Estimates, from a fitted model

compound | ML-estimated elastic constant C13 [GPa]
Na5In3F14: 32.1
Zn0.94Cd0.06O: 106
Ca2BrF3: 37.2
Hf3P9N19: 116
Tm6Mn2MoSe4S9: 41.4
Hf0.02Zr0.98: 66
Sr5Se12V3F [P63/m]: 23.9
Mg0.99Mn0.01H2O2: 8.3
Mg0.9Mn0.1O2H2: 12.2
Ba2Cu(BrO)2: 25.6
Cr2Si3Ag24S21: 41.9
Si3B5: 71
Eu3Mg6Bi7: 21.1
Ti0.3Ca0.7 [P63/mmc]: 14.7
KNaZr3S4O19: 36.6
Ca(KO)2: 27.0
Rb2.61Fe1.66Zr5.39O16 [I4/m]: 66
FeC2: 125
Al0.47Sc0.53N: 121
Na8PbO6: 30.9
Sr3Ag2F8: 47.0
CdF: 48.7
BaBr0.92Cl0.08F: 33.3
BS0.85Te0.15: 11.4
In0.27Sc0.73N: 106
PdIr3 [R-3m]: 204
Ca(HS)2: 8.8
LiAlS2: 41.0
Er0.8Zr0.2: 30.0
Tm0.5Sc0.5 [P63/mmc]: 26.9